Estimated by a model fitted to DFT

| compound | method | remark | work of separation W_sep [J m-2] |
|---|---|---|---|
| cubic MgAu(100) on a L12 HfIr₃(110) substrate | ML-predicted r²SCAN+rVV10 | - | 3.64 |
| orthorhombic BaH₂(100) on an orthorhombic AgCuS(100) substrate | ML-predicted r²SCAN+rVV10 | - | 1.04 |
| cubic CoSi(100) on a tetragonal SrS₂(001) substrate | ML-predicted r²SCAN+rVV10 | this method failed a lab check: work of separation | 2.18 |
| trigonal TiTe₂(0001) on a hexagonal Hf₂S(0001) substrate | ML-predicted r²SCAN+rVV10 | - | 2 |
| Pd(001)/B-terminated ScB₂(0001) (aluminium diboride structure) stack | ML-predicted r²SCAN+rVV10 | this method has passed no lab check, and failed one on pairs that react | 4.89 |
| Pm-3m HfRu(110) on P4/nmm CuMnAs(001) | ML-predicted r²SCAN+rVV10 | - | 3.81 |
| Be(0001) on Ta2O5(111) (B-type pentoxide structure) | ML-predicted r²SCAN+rVV10 | this method failed a lab check: a work of adhesion's change between two substrates | 0.73 |
| Y(0001)/TiSi(110) (FeB structure) stack | ML-predicted r²SCAN+rVV10 | this method has passed no lab check, and failed one on pairs that react | 2.58 |
| Ta(110)/CaWO₄(112) (scheelite structure) stack | ML-predicted r²SCAN+rVV10 | this method failed a lab check: a work of adhesion's change between two substrates | 1.8 |
| cubic ZnS(100) on a PbFCl-type CaHBr(001) substrate | ML-predicted r²SCAN+rVV10 | - | 0.38 |
| hexagonal Ta₂AlC(0001) on a tetragonal K₂PdCl₄(100) substrate | ML-predicted r²SCAN+rVV10 | this method failed a lab check: work of separation | 1.12 |
| cubic KZnF₃(100) on a β-PbF₂(110) substrate | ML-predicted r²SCAN+rVV10 | - | 0.84 |
| tetragonal Ta₄N₅(001) on an orthorhombic RuSb₂(010) substrate | ML-predicted r²SCAN+rVV10 | this method failed a lab check: work of separation | 1.37 |
| tetragonal TiGa₃(112) on a hexagonal Ti₂InN(0001) substrate | ML-predicted r²SCAN+rVV10 | - | 3.89 |
| fcc Ag(100) on a hexagonal ZrB₂(112̄0) substrate | ML-predicted r²SCAN+rVV10 | - | 2.57 |
| orthorhombic Sb₂S₃(101) on a cubic SrTiO₃(110) substrate | ML-predicted r²SCAN+rVV10 | - | 0.6 |
| tetragonal PdHg(101) on a hexagonal Nb₂AlC(101̄0) substrate | ML-predicted r²SCAN+rVV10 | - | 1.93 |
| orthorhombic Co₂Si(100) on a cubic YbHg(110) substrate | ML-predicted r²SCAN+rVV10 | - | 3.07 |
| orthorhombic BaPd(010) on a hexagonal Pt₂Si₃(0001) substrate | ML-predicted r²SCAN+rVV10 | - | 1.67 |
| chalcopyrite CuAlTe₂(001) on a tetragonal TmOI(001) substrate | ML-predicted r²SCAN+rVV10 | - | 0.14 |
| rhombohedral Y₂C(0001) on an orthorhombic BaPbO₃(110) substrate | ML-predicted r²SCAN+rVV10 | this method failed a lab check: work of separation | 4.7 |
| trirutile ZnSb₂O₆(100) on a cubic PbTe(110) substrate | ML-predicted r²SCAN+rVV10 | - | 0.92 |
| trigonal PtSe₂(0001) on a rhombohedral RbLuO₂(101̄4) substrate | ML-predicted r²SCAN+rVV10 | this method failed a lab check: work of separation | 0.48 |
| cubic TaIr₃(110) on a tetragonal ZnSiAs₂(110) substrate | ML-predicted r²SCAN+rVV10 | this method failed a lab check: work of separation | 3.66 |
| fcc Cu(100) on an orthorhombic Ge₂ON₂(010) substrate | ML-predicted r²SCAN+rVV10 | this method failed a lab check: work of separation | 2 |
| orthorhombic BaPd(010) on a rhombohedral Th₃N₄(0001) substrate | ML-predicted r²SCAN+rVV10 | this method failed a lab check: work of separation | 0.73 |
| trigonal BaMg₂Bi₂(101̄1) on a tetragonal Zr₃GeO₈(101) substrate | ML-predicted r²SCAN+rVV10 | - | 1.38 |
| L12 ThRh₃(100) on a tetragonal Hf₂Si(001) substrate | ML-predicted r²SCAN+rVV10 | - | 6.32 |
| hexagonal CaAgP(101̄0) on a tetragonal PtS(100) substrate | ML-predicted r²SCAN+rVV10 | - | 2.12 |
| tetragonal WB(001) on an orthorhombic InBr(110) substrate | ML-predicted r²SCAN+rVV10 | this method failed a lab check: work of separation | 0.88 |
| Pm-3m MgAg(100) on Fm-3m LaBi(100) | ML-predicted r²SCAN+rVV10 | - | 1.41 |
| hexagonal MnBi(101̄0) on a cubic Ca(100) substrate | ML-predicted r²SCAN+rVV10 | - | 1.66 |